Surrogate-model predictions

When a nearest-neighbor pair of a Na_Ge substitution and C substituting for Ge in alpha-quartz GeO2 is calculated with surrogate HSE06 (remark: shallow levels aren't counted), the transition level for +2/+1 relative to the VBM is 0.51 eV.